TiP2 [Pnma], (210) surface | an ML model of the study of adsorption in HSE06+D4 (starting from r2SCAN's structures) | HSE06-D4 adsorption energy of OH: -0.82 eV
Hf6Hg2PbC3 [#194], (0001) slab | an ML model of the study of adsorption in HSE06+D4 (starting from r2SCAN's structures) | HSE06-D4 E_ad of H: -1.70 eV
Gd3V3As6Au8 [#11], (001) slab | ML-RPBE | OH adsorption energy (RPBE): 0.41 eV
MnCoNiMo [I-4m2], (112) surface | ML-RPBE | H adsorption energy (RPBE): -0.64 eV
Ba4PdPt3S2 [#38], (122) slab | an ML model of the study of adsorption in HSE06+D4 (starting from r2SCAN's structures) | HSE06-D4 E_ad of H: -0.69 eV
Ni2MnSn [Fm-3m], (110) surface | ML-RPBE | O adsorption energy (RPBE): 0.03 eV
Zr3TaC2Bi2 [#166], (01-18) slab | an ML model of the study of adsorption in HSE06 (starting from r2SCAN's structures) | E_ads of H2O (HSE06): -0.86 eV
Ni2GeSb [#63], (010) slab | an ML model of the study of adsorption in HSE06 (starting from r2SCAN's structures) | F adsorption energy (HSE06): 0.23 eV
Ta5Te4 [#87], (110) slab | an ML model of the study of adsorption in HSE06 (starting from r2SCAN's structures) | H adsorption energy (HSE06): -0.05 eV
FeCo3 [#225], (110) slab | an ML model of the study of adsorption in HSE06 (starting from r2SCAN's structures) | F adsorption energy (HSE06): -0.67 eV
TiCr2N2 [Cmcm], (130) surface | an ML model of the study of adsorption in HSE06 (starting from r2SCAN's structures) | H adsorption energy (HSE06): -0.63 eV
Y4PSe2S [P2/m], (210) surface | an ML model of the study of adsorption in HSE06+D4 (starting from r2SCAN's structures) | HSE06-D4 E_ad of O: -1.06 eV
TiVB4 [P6/mmm], (10-12) surface | an ML model of the study of adsorption in HSE06 (starting from r2SCAN's structures) | N adsorption energy (HSE06): -1.24 eV
Ti4TaMg4 [#87], (101) slab | an ML model of the study of adsorption in HSE06+D4 (starting from r2SCAN's structures) | HSE06-D4 E_ad of S: -3.47 eV
Cr5Au2C3 [#166], (0001) slab | ML-RPBE | H adsorption energy (RPBE): -0.37 eV
GdAl2 [#139], (110) slab | ML-r2SCAN | *CO adsorption energy ΔE from r2SCAN: -1.41 eV
Hf3Zr3Ti2Si8 [Imm2], (010) surface | ML-RPBE | Cl adsorption energy (RPBE): -1.71 eV
BaPdO2 [#62], (010) slab | an ML model of the study of adsorption in HSE06 (starting from r2SCAN's structures) | E_ads of OH (HSE06): 0.79 eV
Cu12Zn9Sn2Ge [#25], (001) slab | ML-r2SCAN | ΔE_H* (r2SCAN): 0.03 eV
CuInSnSe4 [#74], (010) slab | ML-RPBE | C adsorption energy (RPBE): 4.13 eV
Zr2Pt3Al [#194], (0001) slab | ML-r2SCAN | *OH adsorption energy ΔE from r2SCAN: -1.79 eV
CaBe2Ge2-type LaNi2As2, (101) slab | ML-r2SCAN | ΔE_O* (r2SCAN): -1.09 eV
Rh8Zn [#139], (001) slab | ML-RPBE | H2O adsorption energy (RPBE): -0.15 eV
Ca3Lu4O9 [#155], (01-12) slab | an ML model of the study of adsorption in HSE06 (starting from r2SCAN's structures) | F adsorption energy (HSE06): 0.04 eV
Mg2AgSn3 [R-3m], (0001) surface | an ML model of the study of adsorption in HSE06 (starting from r2SCAN's structures) | Cl adsorption energy (HSE06): -1.09 eV
Ni3SiS4 [#121], (211) slab | ML-r2SCAN | *HCOO adsorption energy ΔE from r2SCAN: -1.53 eV
Ca4Ru3Cu [#123], (201) slab | ML-RPBE | O adsorption energy (RPBE): -1.74 eV
Ca2HfH8 [#164], (0001) slab | ML-RPBE | O adsorption energy (RPBE): 1.08 eV
V5Ni2W7 [#2], (212) slab | an ML model of the study of adsorption in HSE06+D4 (starting from r2SCAN's structures) | HSE06-D4 adsorption energy of CO: -2.93 eV
Mg2Zr8Ag2Pd11 [#157], (10-13) slab | ML-r2SCAN | ΔE_F* (r2SCAN): -2.57 eV
InScS3 [Cmc21], (010) surface | an ML model of the study of adsorption in HSE06 (starting from r2SCAN's structures) | H adsorption energy (HSE06): 1.37 eV
AlZn3Si2Ni4Au2 [#44], (010) slab | ML-RPBE | C adsorption energy (RPBE): 3.96 eV